A fitted model's guesses for possibly hypothetical materials.

We ran ML-r²SCAN+rVV10 on a-(In2O3)0.651(Al2O3)0.183(GeO2)0.165 (remark: a learned potential made the glass) and found that its E is 110 GPa.

We ran ML-HSE06+SOC on InP0.6875Sb0.3125/Al0.375Ga0.625As0.3125P0.6875 on In0.125Ga0.875As(001) (remark: this method failed a lab check) and found that its valence band lineup (first layer measured from the second layer) is 0.87 eV.

When a dilute Ru impurity in cubic chromium [Im-3m] is calculated with ML-DFT (r2SCAN), the solution enthalpy referenced to the pure solute element is 0.41 eV.

We ran ML-DFT (r2SCAN) on monoclinic LaTi15Te22 [C2/m] and found that its B_0 is 49.8 GPa.

When the (310) surface of tetragonal Cs8Sb [I4/m] is calculated with ML-DFT (PBEsol), the workfunction is 1.87 eV.

When orthorhombic Zn2GeO3 [I212121] is calculated with ML-hybrid DFT (HSE06), the electronic dielectric constant is 4.04.

When YZn (110)/InGaZnO4 (11-20) is calculated with ML-r²SCAN+rVV10 with HSE06 band edges (remark: this method failed a lab check), the Φ_Bn is -0.19 eV.

We ran ML-hybrid DFT (HSE06) on the (100) surface of monoclinic NaCrSi2O6 [C2/c] (from the bulk band edges) and found that its ionization potential is 5.40 eV.

We ran ML-DFT (r2SCAN) on orthorhombic Ca5Ga2F16 [Ccce] and found that its electron band mass is 0.65 m_0.

When a dilute Cu solute in Al [Fm-3m] is calculated with ML-DFT (r2SCAN), the solution enthalpy referenced to the pure solute element is -0.09 eV.

When a-Ni68P8N24 (at.%) is calculated with ML-DFT (r2SCAN) (remark: a learned potential made the glass), the gravimetric density is 7.26 g/cm^3.

When a-As32Se43S25 (at.%) is calculated with ML-r²SCAN with HSE06's shift (remark: a learned potential made the glass; this method failed a lab check), the estimated optical band gap E_g from the Tauc plot is 1.71 eV.

When orthorhombic SmScS3 [Pnma] is calculated with ML-r²SCAN and r²SCAN+rVV10, the static ε_r is 19.8.

When amorphous Si76Y17Sr7 oxide is calculated with ML-r²SCAN+rVV10 (remark: a learned potential made the glass), the E is 70 GPa.

When the (131) surface of Cu5Ta3O10 [C2/m] (from the bulk band edges) is calculated with ML-hybrid DFT (HSE06), the ionization potential is 6.16 eV.

We ran ML-r²SCAN with HSE06 band edges on ScB12 deposited on InP (100) (remark: this method failed a lab check) and found that its Φ_Bn is 0.13 eV.